WSn in Cmmm, no. 65 / ML-r²SCAN / vibrational free energy (200 K) -4 meV/atom
Ni12FeB6 in R-3m, no. 166 / ML-r²SCAN / rms Fermi velocity 2.5 ×10⁵ m/s
PtIn2(110) (Fm-3m) covered by In(110) (I4/mmm) / ML-r²SCAN+rVV10 / contact potential -0.4 eV
Al2NbTi5 in I4/mmm, no. 139 / ML-r²SCAN / reflectance (dip in reflectance) 51 %
SrCaZnTe3 in C2 / ML-r²SCAN+SOC / conduction spin splitting 0 meV
W8Ta2Ti in C2/m, no. 12 / ML-r²SCAN / Poisson ratio 0.32
Hf5Co in Amm2 / ML-r²SCAN / elastic constant (C13) 78 GPa
Mg4Ni15Zr in P4/mmm, no. 123 / ML-r²SCAN / Young's modulus 201 GPa